Output of a DFT surrogate for materials that may not exist (not simulated directly).

MoCr<sub>2</sub>Pt<sub>8</sub> (C2/m, no. 12) by ML-DFT (r2SCAN) => real part of the relative permittivity at 633 nm -8
Pd8PbH4 (I4/mmm) by ML-DFT (r2SCAN) => real part of the relative permittivity at 633 nm -5